Surrogate-model predictions

| Compound | Functional | Ideal work of separation (W_sep) [J m-2] |
|---|---|---|
| ThNi2 (10-10) on a NbTe2 (20-1) substrate | ML-r²SCAN+rVV10 | 2 |